TlC6OF5 (P-1) by ML-HSE06 hybrid DFT -> high-frequency relative permittivity 2.81
Ce3O4Br (Pmc2_1) by ML-r2SCAN+U and HSE06 -> high-frequency relative permittivity 4.19
Ba16MnZr7O32 (P4/mmm) by ML-r2SCAN meta-GGA -> ε_elec from r2SCAN 4.33
AuGeN (P6_3mc) by ML-r2SCAN meta-GGA -> high-frequency relative permittivity 11.2